Machine-learning estimates, not calculations

With surrogate HSE06, we obtain for Fe migration by the vacancy mechanism in SiC in P63mc (4H, on C's site, paired with a vacancy of C, charge 0) a migration barrier of 4.63 eV.
With surrogate r2SCAN, we obtain for Ni hopping between interstitial positions in corundum aluminium oxide (singly positive) a migration barrier of 2.07 eV.
Calculations on Sb migration by the interstitial mechanism in BAs in F-43m (zinc-blende, charge 0) with ML-predicted r2SCAN yield a migration barrier of 1.57 eV.